Machine-learning estimates, not calculations

ML-predicted r2SCAN+rVV10 gives Ti(10$\bar{1}$1) on an InS(101) substrate (remark: this method failed a lab check: work of separation) a work of separation (WoS) of 3.53 J/m².

ML-predicted r2SCAN+rVV10 gives Zr$_2$Si(101) on a Nb$_3$B$_2$(110) substrate a work of separation (WoS) of 4.57 J/m².

ML-predicted r2SCAN+rVV10 predicts that Cmcm HfSi2(021) on Pnma TiSi(210) has a work of separation (WoS) of 2.44 J/m².

ML-predicted r2SCAN+rVV10 predicts that tetragonal YSi$_2$(001) on a Pt$_2$Si$_3$(0001) substrate has a work of separation (WoS) of 2.48 J/m².

ML-predicted r2SCAN+rVV10 predicts that Co$_2$MnSi(110) on a NbP(103) substrate has a work of separation (WoS) of 3.01 J/m².

ML-predicted r2SCAN+rVV10 gives Pm-3m FeRh(110) on I41md NbP(101) a work of separation (WoS) of 3.57 J/m².

ML-predicted r2SCAN+rVV10 predicts that Tm(0001) on a Ba$_2$TiO$_4$(010) substrate (remark: this method failed a lab check: work of separation) has a work of separation (WoS) of 1.36 J/m².

ML-predicted r2SCAN+rVV10 predicts that YGe$_3$(001) on a MoC(10$\bar{1}$0) substrate has a work of separation (WoS) of 2.77 J/m².

ML-predicted r2SCAN+rVV10 predicts that NiB(010) on a CuInO$_2$(01$\bar{1}$2) substrate (remark: this method failed a lab check: work of separation) has a work of separation (WoS) of 1.43 J/m².

ML-predicted r2SCAN+rVV10 predicts that MoSi$_2$(001) on a NbIr(101) substrate has a work of separation (WoS) of 4.16 J/m².

ML-predicted r2SCAN+rVV10 predicts that a CuZn(110) coating on HfN(001) (rock salt structure) (remark: this method has passed no lab check, and failed one on pairs that react) has an interfacial cleavage energy of 2.49 J/m².

ML-predicted r2SCAN+rVV10 predicts that Pd(110) on an Ag(111) substrate has a work of separation (WoS) of 2.71 J/m².

ML-predicted r2SCAN+rVV10 predicts that I4/mcm CuAl2(110) on P63/mmc Tm(10-11) has a work of separation (WoS) of 2.92 J/m².

ML-predicted r2SCAN+rVV10 predicts that a La(111) coating on NbN(110) (rock salt structure) (remark: this method has passed no lab check, and failed one on pairs that react) has an interfacial cleavage energy of 3.31 J/m².

ML-predicted r2SCAN+rVV10 predicts that a Cr(110) coating on ZrO$_2$(100) (polar orthorhombic hafnia structure) (remark: this method failed a lab check: a work of adhesion's change between two substrates) has an interfacial cleavage energy of 2.23 J/m².

ML-predicted r2SCAN+rVV10 gives Sr$_3$Ti$_2$O$_7$(001) on a Cu$_3$TaS$_4$(100) substrate a work of separation (WoS) of 1.02 J/m².

ML-predicted r2SCAN+rVV10 predicts that V(110) on a VTc(110) substrate has a work of separation (WoS) of 6.49 J/m².

ML-predicted r2SCAN+rVV10 predicts that TmTl(110) on a BaWO$_4$(101) substrate (remark: this method failed a lab check: work of separation) has a work of separation (WoS) of 0.97 J/m².

ML-predicted r2SCAN+rVV10 gives NiSi$_2$(110) on a Ca$_3$WO$_6$(001) substrate (remark: this method failed a lab check: work of separation) a work of separation (WoS) of 1.31 J/m².

ML-predicted r2SCAN+rVV10 predicts that Im-3m Fe(110) on R-3c Ni3C(01-12) has a work of separation (WoS) of 4.3 J/m².

ML-predicted r2SCAN+rVV10 predicts that FePt(001) on a SrAgP(10$\bar{1}$0) substrate (remark: this method failed a lab check: work of separation) has a work of separation (WoS) of 2.3 J/m².

ML-predicted r2SCAN+rVV10 predicts that a Ca(001) coating on TiC(001) (rock salt structure) (remark: this method has passed no lab check, and failed one on pairs that react) has an interfacial cleavage energy of 1.58 J/m².

ML-predicted r2SCAN+rVV10 predicts that Fm-3m Al(100) on F-43m HfPdSn(100) (remark: this method failed a lab check: work of separation) has a work of separation (WoS) of 2.6 J/m².

ML-predicted r2SCAN+rVV10 gives a Fe(110) coating on Ca-terminated CaSnO$_3$(010) (orthorhombic perovskite structure) (remark: this method failed a lab check: a work of adhesion's change between two substrates) an interfacial cleavage energy of 1.18 J/m².